Surrogate-model predictions for real and hypothetical materials (not simulated directly).

Q: What does ML-r2SCAN meta-GGA give for tetragonal Ni$_9$VHf$_2$ (P4/mmm, No. 123)?
A: The volume per atom is 12.1 Å³/atom.